TaTe2(20-1) [C2/m] deposited on BeO(10-10) [P63mc], fit 3 | ML-r²SCAN+rVV10 | minimum interfacial distance 3.2 Å
RbCaF3(100) [Pm-3m] deposited on Dy2O3(110) [Ia-3] | ML-r²SCAN+rVV10 | minimum interfacial distance 2.2 Å
Ti(0001) [P63/mmc] deposited on BaMg2As2(0001) [P-3m1] | ML-r²SCAN+rVV10 | minimum interfacial distance 2.6 Å
NaCl(100) [Fm-3m] deposited on ZnV2O6(10-1) [C2/m] | ML-r²SCAN+rVV10 | minimum interfacial distance 2.4 Å